Estimates from a network trained on simulations for known or invented materials.

Na<sub>14</sub>B<sub>21</sub>Sb<sub>7</sub>C<sub>22</sub> (#123) by ML-r2SCAN+rVV10 -> enthalpy of formation -0.28 eV per atom
amorphous Ni56Zr26P18 by ML-r2SCAN meta-GGA (remark: a learned potential made the glass; the modulus is about 15% above a fully relaxed glass's) -> E-modulus 130 GPa
scandium nitride (100)/gallium arsenide (111)B heterointerface by ML-r2SCAN+rVV10 with HSE06 band edges -> hole barrier from ScN into GaAs -0.61 eV
glassy CoPN (atomic ratio Co:P:N = 12:76:12) by ML-r2SCAN meta-GGA (remark: a learned potential made the glass) -> formation energy -0.12 eV per atom